Estimates for ideal, clean interfaces

rhodium(111) in contact with B-terminated aluminium diboride-type zirconium diboride (0001) by surrogate r2SCAN+rVV10 (remark: this method has passed no lab check, and failed one on pairs that react) -> ideal work of separation 5.4 J/m^2
CsCl-type PrCd(111) grown on cubic Pd3Sn(111) by surrogate r2SCAN+rVV10 -> ideal work of separation 2.8 J/m^2
cubic LaPb3(111) grown on α-W(111) by surrogate r2SCAN+rVV10 -> ideal work of separation 2.5 J/m^2
tetragonal Cu2CdSiTe4(001) grown on cubic SnF3(100) by surrogate r2SCAN+rVV10 -> ideal work of separation 0.4 J/m^2
L21 Co2MnAl(100) grown on cubic lanthanum antimonide (100) by surrogate r2SCAN+rVV10 -> ideal work of separation 2.1 J/m^2
titanium disilicide (021) (Cmcm) grown on monoclinic yttrium tantalate (010) by surrogate r2SCAN+rVV10 (remark: this method failed a lab check: work of separation) -> ideal work of separation 0.6 J/m^2
NaCl-type neodymium monotelluride (100) grown on hexagonal hafnium(10-10) by surrogate r2SCAN+rVV10 -> ideal work of separation 1.8 J/m^2
hexagonal iron monostannide (0001) grown on monoclinic hafnium trisulfide (001) by surrogate r2SCAN+rVV10 (remark: this method failed a lab check: work of separation) -> ideal work of separation 1.3 J/m^2
P63mc MoN(10-10) on Pnnm CrB4(101) by surrogate r2SCAN+rVV10 -> ideal work of separation 4.2 J/m^2
orthorhombic Zr2Se(110) grown on tetragonal FeNi(100) by surrogate r2SCAN+rVV10 -> ideal work of separation 3.7 J/m^2
tantalum(110) in contact with rock salt-type strontium oxide (110) by surrogate r2SCAN+rVV10 (remark: this method failed a lab check: a work of adhesion's change between two substrates) -> ideal work of separation 2.3 J/m^2
FeB-type zirconium monogermanide (001) grown on monoclinic tantalum pentoxide (110) by surrogate r2SCAN+rVV10 (remark: this method failed a lab check: work of separation) -> ideal work of separation 1.2 J/m^2
B20 PdGa(110) grown on hexagonal zinc(0001) by surrogate r2SCAN+rVV10 -> ideal work of separation 2.2 J/m^2
hexagonal magnesium(0001) grown on cubic gallium arsenide (111)A by surrogate r2SCAN+rVV10 (remark: this method failed a lab check: work of separation) -> ideal work of separation 1.1 J/m^2
tetragonal lead chlorofluoride (001) grown on cubic thallium bromide (110) by surrogate r2SCAN+rVV10 -> ideal work of separation 0.3 J/m^2
monoclinic aluminum niobate (20-1) grown on chalcopyrite silver aluminum telluride (110) by surrogate r2SCAN+rVV10 -> ideal work of separation 0.6 J/m^2
Pm-3m PrHg(110) on I-42d CaGeN2(110) by surrogate r2SCAN+rVV10 (remark: this method failed a lab check: work of separation) -> ideal work of separation 1.9 J/m^2
P4/mmm MnPd(110) on Pnma MoO3(100) by surrogate r2SCAN+rVV10 (remark: this method failed a lab check: work of separation) -> ideal work of separation 1.8 J/m^2
cubic LaRh2(100) grown on CsCl-type YbIn(110) by surrogate r2SCAN+rVV10 -> ideal work of separation 2.6 J/m^2
B2 TiRe(110) grown on rhombohedral KErS2(0001) by surrogate r2SCAN+rVV10 (remark: this method failed a lab check: work of separation) -> ideal work of separation 0.4 J/m^2
orthorhombic zinc silicon nitride (010) grown on tetragonal zinc diphosphide (001) by surrogate r2SCAN+rVV10 -> ideal work of separation 1.4 J/m^2
tetragonal pentamolybdenum trisilicide (110) grown on cubic ZrRh3(111) by surrogate r2SCAN+rVV10 -> ideal work of separation 4.7 J/m^2
P-62m TaN(11-20) on P42/nmc ZrO2(001) by surrogate r2SCAN+rVV10 (remark: this method failed a lab check: work of separation) -> ideal work of separation 0.6 J/m^2
Pm-3m TmAu(110) on P63/mcm Y5Si3(10-10) by surrogate r2SCAN+rVV10 -> ideal work of separation 2.5 J/m^2